{"compound": "monoclinic HfF4", "space_group": "C2/c", "method": "ML-r²SCAN", "Poisson's ratio ν": 0.264}
{"compound": "tetragonal TiYLaO5", "space_group": "P4/mmm", "method": "ML-r2SCAN + SOC", "r2SCAN+SOC band gap [eV]": 3.07}